Estimates, from a fitted model

Columns: ML-estimated C11 [GPa]; ML-estimated volume per atom [Å³]; ML-estimated enthalpy of formation [eV/atom]; ML-estimated highest phonon frequency [cm⁻¹]
ScBPd3 245 13.42 -0.70 543